Values estimated by a neural network for real and hypothetical materials (not calculations):

crystal; symmetry; case; method; remark; result
orthorhombic Lu2UO6; P2_12_12_1, no. 19; -; ML-r²SCAN; -; high-frequency relative permittivity 4.8
ScFe8Al3; P3m1; -; ML-r²SCAN; -; ħω_p 3.1 eV
P4/nmm TmOI(001) on Fm-3m BaTe(100); -; -; ML-r2SCAN+rVV10; this method failed a lab check; work of separation (WoS) 0.2 J m⁻²
orthorhombic La(CO3)(OH); P2_12_12_1, no. 19; neutral La monovacancy, La-rich; ML-r²SCAN; -; defect formation energy 14.4 eV